ScGaTe$_3$ (Cmc2$_1$, #36), chlorine interstitial (Cl$_\text{i}$) by an ML model of the study of a defect (r2SCAN+rVV10, against HSE06's band edges) (remark: further charges may be stable) => E$_f$(defect) at E$_F$ = (E$_V$ + E$_C$)/2 for the most favorable chemical potentials 1.77 eV